Properties predicted by machine learning for materials that may not exist (not simulated directly):

InRb3S3 [P2_1/c, #14] was studied in ML-r2SCAN and r2SCAN+rVV10, where its ε(0) equals 8.0.